intermetallic Cu2AgZn8 in Cm by ML-r2SCAN -> bare plasma frequency ωpl 7.7 eV
Sr6Pd2Ga in Fmmm by ML-r²SCAN+rVV10 -> bare plasma frequency ωpl 2.8 eV
AgBAsPt6Au in I-43m by ML-r2SCAN -> bare plasma frequency ωpl 3.9 eV
intermetallic La2Ag3Au in Pmm2 by ML-r2SCAN -> bare plasma frequency ωpl 4.1 eV
W3Hg2N in P4132 by ML-r²SCAN, from the Fermi surface -> mean free-carrier plasma frequency ωpl 2.4 eV
Nb3As2 in Pnma by ML-r2SCAN -> bare plasma frequency ωpl 2.6 eV
MgPtCuAu in Pmmm by ML-r2SCAN -> bare plasma frequency ωpl 5.8 eV
Ni2Ru3Re6 in P-1 by ML-r2SCAN -> bare plasma frequency ωpl 3.6 eV
intermetallic Ca6MgAl5 in Pbcm by ML-r2SCAN -> bare plasma frequency ωpl 2.6 eV
InZrTe (indium zirconium telluride) in P4/nmm by ML-r2SCAN -> bare plasma frequency ωpl 4.0 eV
intermetallic Zr3Zn2Ga in Cmmm by ML-r2SCAN -> bare plasma frequency ωpl 3.3 eV
NiNbSi2 (nickel niobium silicide) in P21/m by ML-r2SCAN -> ħω_p (r²SCAN) 3.2 eV
intermetallic La6MgCu in I4/mmm by ML-r2SCAN -> bare plasma frequency ωpl 2.6 eV
YOsIr in R-3m by ML-r2SCAN -> bare plasma frequency ωpl 3.0 eV
intermetallic NaPdIn2 in Fm-3m by ML-r2SCAN -> bare plasma frequency ωpl 6.9 eV
Sc6AgAl2 in P42/mnm by ML-r2SCAN -> bare plasma frequency ωpl 1.8 eV
Fe2Tm2Si2C in C2/m by ML-r2SCAN -> bare plasma frequency ωpl 1.8 eV
intermetallic CoRh2Pt3 in P21/m by ML-r2SCAN -> bare plasma frequency ωpl 4.7 eV
Ba4Gd2Mg3Ag2Pt2 in Cmmm by ML-r2SCAN -> bare plasma frequency ωpl 2.2 eV
Hf2Zr4As3Co3 in P6/mmm by ML-r2SCAN -> bare plasma frequency ωpl 2.4 eV
USnS (uranium tin sulfide) in P4mm by ML-r2SCAN -> bare plasma frequency ωpl 2.7 eV
Sc3N2S in P-3m1 by ML-r2SCAN -> bare plasma frequency ωpl 3.8 eV
Zr5MoC6 (zirconium molybdenum carbide) in C2/m by ML-r2SCAN -> ħω_p (r²SCAN) 3.6 eV
YAuSi in P63/mmc by ML-r2SCAN -> bare plasma frequency ωpl 3.4 eV
intermetallic Mg2PtIn in P4/mmm by ML-r2SCAN -> ħω_p (r²SCAN) 7.5 eV
LaThCo4B4 in I4/mmm by ML-r2SCAN -> bare plasma frequency ωpl 3.7 eV
Ta4CS5 in P6/mmm by ML-r2SCAN -> bare plasma frequency ωpl 2.7 eV
Fe8Ge3Mo4 in Cmmm by ML-r2SCAN -> bare plasma frequency ωpl 2.6 eV
Mg15TiAlInNi6 in Cmm2 by ML-r2SCAN -> bare plasma frequency ωpl 3.0 eV
TbIr2B2 in Cm by ML-r2SCAN -> bare plasma frequency ωpl 3.8 eV
La2Fe25N12 (lanthanum iron nitride) in Pbam by ML-r2SCAN -> bare plasma frequency ωpl 1.4 eV
Au2ZnSiTe4 in I-42m by ML-r²SCAN+rVV10 -> bare plasma frequency ωpl 0.9 eV